# Neural-network predictions for materials that may not exist (not simulated directly)

| formula | space group | system | method | remark | defect formation energy at mid-gap [eV] |
|---|---|---|---|---|---|
| MgCdSi₂P₄ | I4̄ | arsenic incorporated on the silicon sublattice, under the most favorable growth conditions for the defect | ML-r2SCAN with HSE06 band edges | further charges may be stable | 1.07 |
| Hf₁₅SnO₃₂ | Im3̄m | interstitial hydrogen, under the most favorable growth conditions for the defect | ML-r2SCAN+rVV10 with HSE06 band edges | further charges may be stable | 0.85 |